AgEr6S8 in Fd-3m by ML-PBEsol -> room-temperature resistivity 35.6 μΩ·cm